{"compound": "AgTaOF4", "space_group": "P21/c", "method": "ML-r2SCAN with spin–orbit coupling", "valence spin splitting coefficient α [eV Å]": 0.0000}
{"compound": "Li₄LuMgP₃", "space_group": "R3m", "method": "ML-r2SCAN with spin–orbit coupling", "valence spin splitting coefficient α [eV Å]": 0.0940}